Estimated by a model fitted to DFT

| Compound | Theory | Work of separation [J/m²] |
|---|---|---|
| 6H silicon carbide (0001)A/hexagonal gallium nitride (0001)B | ML-r²SCAN+rVV10 | 7.26 |